Compound; Space group; System; Functional; Surface energy [J/m2]
YAgIn2; Cmcm; (110) surface; ML-r²SCAN; 0.89
CaTa5Ge3C13; P63/mcm; (21-32) surface; ML-r²SCAN; 1.64
TaEuNa5P4 (001) surface; No. 9; -; ML-r²SCAN; 0.41
Sr2Ge3N9 (111) surface; No. 197; -; ML-r²SCAN; 0.79
TeO3; P42/nmc; (001) surface; ML-r²SCAN+U; 1.13
AlPSe2S2; C2; (20-1) surface; ML-r²SCAN; 0.24
In2TiO5; Pnma; (210) surface; ML-r²SCAN; 1.03
TiGe (100) surface; No. 123; -; ML-LDA; 1.41
strontium pentafluoroaluminate (SrAlF5); No. 19; (001) surface plane; ML-r²SCAN; 0.56
RaBaBr2F2; P4mm; (101) surface; ML-r²SCAN; 0.37
BSbO4 (100) surface; No. 13; -; ML-r²SCAN; 0.77
Sc3Ca3Sb5Se (100) surface; No. 12; -; ML-r²SCAN; 0.50
Ni2PbCa6Se (221) surface; No. 225; -; ML-r²SCAN; 0.68
BiNaTe2 (102) surface; No. 122; -; ML-r²SCAN+rVV10; 0.29
BiAgFr2Br6 (111) surface; No. 225; -; ML-r²SCAN; 0.17
YRb2O2 (111) surface; No. 229; -; ML-r²SCAN; 0.17